compound	method	remark	separation work [J m⁻²]
Ba2HfS4(001) (I4/mmm) with a Cr(110) (Im-3m) overlayer	ML-r2SCAN+rVV10	this method failed a lab check	1.4